Estimates for ideal, clean interfaces

{"formula": "film of trigonal MgI2(0001) on rhombohedral LaAlO3(0001)", "xc": "ML-r²SCAN+rVV10", "work of separation [J/m²]": 0.27}
{"formula": "Pm-3m NdZn(100) on Fd-3m HfW2(110)", "xc": "ML-r²SCAN+rVV10", "work of separation [J/m²]": 3.61}
{"formula": "Im-3m Fe(100) on I4/mcm SrS2(112)", "xc": "ML-r²SCAN+rVV10", "remark": "this method failed a lab check: work of separation", "work of separation [J/m²]": 2.22}
{"formula": "P4/nmm PrSF(001) on I-4 ZnAl2Se4(100)", "xc": "ML-r²SCAN+rVV10", "work of separation [J/m²]": 0.32}
{"formula": "film of orthorhombic Fe3Al2Si4(010) on hexagonal Ho(10-11)", "xc": "ML-r²SCAN+rVV10", "work of separation [J/m²]": 3.31}
{"formula": "film of monoclinic Ni5Ge3(110) on cubic BP(111)B", "xc": "ML-r²SCAN+rVV10", "remark": "this method failed a lab check: work of separation", "work of separation [J/m²]": 3.07}
{"formula": "Pmmn Cu3Al(100) on Fm-3m PbTe(111)", "xc": "ML-r²SCAN+rVV10", "remark": "this method failed a lab check: work of separation", "work of separation [J/m²]": 0.77}
{"formula": "film of cubic YP(100) on tetragonal Ni3P(100)", "xc": "ML-r²SCAN+rVV10", "work of separation [J/m²]": 2.31}